monoclinic BaCaNi [P2₁/m, monoclinic], (1 0 0) surface plane by ML-RPBE -> RPBE adsorption energy of HCOO -3.00 eV
Bi2CdGeO6 [I4/m] by ML-r2SCAN -> shear modulus μ 45.9 GPa